# Values estimated by a neural network for real and hypothetical materials

[ML-r²SCAN+rVV10] Co(0001)/B-terminated ZrB2(0001) (remark: this method failed a lab check): work of interfacial separation per unit area = 5.15 J/m^2